Estimates, from a fitted model

# ML-estimated band gap [eV]; ML-estimated thermal conductivity [W/(m K)]; ML-estimated melting point T_m [kelvins]; ML-estimated bulk modulus B [GPa]; ML-estimated shear modulus [GPa]
silver cadmium iodide (Ag₂CdI₄) = 3.06, 0.328, 620, 13, 5.3
Li₂Bi₂Se₆Si = 1.09, 0.60, 960, 35, 16.0
PPbBrO₂ = 3.49, 0.90, 880, 41, 20.1
ZnAs1.7V0.3O6 = 3.26, 3.91, 1100, 71, 35.8
K₂SeF₆ = 4.83, 1.00, 710, 21, 10.6
MgK₂Te₂ = 3.17, 1.14, 1000, 18, 7.6
CdScCsSe₃ = 2.14, 0.84, 1400, 27, 15.8
Cu₂SnSe₀.₆₅S₂.₃₅ = 1.09, 1.83, 1000, 68, 25.4